Calculated results with some random noise added

- α-quartz GeO2 (P3121), Si on Ge's site next to a vacancy of Ge: approximate HSE (remark: the host may rearrange around Si_Ge–v_Ge(-2); Si_Ge–v_Ge(-4) may not be converged; Si_Ge–v_Ge can rearrange into a lower defect) (2−/4−) CTL above the VBM 4.68 eV
- antiferrodistortive strontium titanium trioxide, magnesium-on-titanium substitution (Mg_Ti): approximate HSE (remark: sensitive to the host's soft mode; the perfect host can distort, which the reference lacks; the host may rearrange around Mg_Ti(0)) (0/2−) CTL above the VBM 0.74 eV